Q: What does ML-r2SCAN meta-GGA give for GaN (000-1) covered by LaSi?
A: The interface energy is 0.44 J/m².